Values estimated by a neural network for real and hypothetical materials (not simulated directly).

1. Sc6Sb3AsSe2 [C2/m]: ML-r²SCAN fraction of daylight transmitted by a 10-nm-thick film 37 %
2. Ba5ZnN4 (barium zinc nitride) [P1, no. 1], 300 K: ML-r²SCAN coherences' conductivity κC as a percentage of total lattice thermal conductivity 23
3. K2Ni2O3 (potassium nickel oxide) [Pnma, no. 62], 300 K: ML-r2SCAN+rVV10 phononic part of the thermal conductivity 2.5 W/(m·K)
4. Fe-In-Al compound Fe2InAl [Immm, no. 71]: ML-r²SCAN optical reflectivity R at 550 nm 50 %
5. La2Zn3Au3Ni4 [P2/m]: ML-r²SCAN stiffness matrix element C66 43 GPa
6. Cr-Ir compound CrIr3 [P63/mmc, no. 194]: ML-r²SCAN worst-axis resistivity scaling figure of merit ρ0 × λ 8 ×10⁻¹⁶ Ω m²
7. Li3Y3TiS8 [R-3m]: ML-r2SCAN + SOC valence-band spin-splitting coefficient α 0.000 eV Å
8. YOsAlN [P4/nmm]: ML-r²SCAN interband part of Im ε(ω) at a photon energy of 1 eV 19